# Values estimated by a neural network for possibly hypothetical materials (not first-principles results)

| Compound | Method | Remark | Result |
|---|---|---|---|
| KNbO₃/La₀.₅Bi₀.₅InO₃ heterostructure on a (001) Sr₀.₅Pb₀.₅HfO₃ substrate | an ML model of a dielectric-dependent hybrid with spin–orbit coupling | this method failed a lab check | conduction band lineup (La₀.₅Bi₀.₅InO₃ measured from KNbO₃) 1.7 eV |
| β-In0.25Ga1.75O3/β-AlIn0.5Ga0.5O3 on β-Al0.5In0.5GaO3(001) | an ML model of a dielectric-dependent hybrid with spin–orbit coupling | this method failed a lab check | conduction band lineup (β-AlIn₀.₅Ga₀.₅O₃ measured from β-In₀.₂₅Ga₁.₇₅O₃) 0.3 eV |
| Y₀.₅Bi₀.₅LuO₃/La₀.₅Bi₀.₅InO₃ heterostructure on a (001) Sr₀.₅Pb₀.₅Zr₀.₂₅Hf₀.₇₅O₃ substrate | an ML model of a dielectric-dependent hybrid with spin–orbit coupling | this method failed a lab check | conduction band lineup (La₀.₅Bi₀.₅InO₃ measured from Y₀.₅Bi₀.₅LuO₃) -0.4 eV |
| PbHf₀.₂₅Sn₀.₇₅O₃/LaInO₃ heterostructure on a (001) Ca₀.₅Pb₀.₅HfO₃ substrate | an ML model of a dielectric-dependent hybrid with spin–orbit coupling | this method failed a lab check | conduction band lineup (LaInO₃ measured from PbHf₀.₂₅Sn₀.₇₅O₃) 1.0 eV |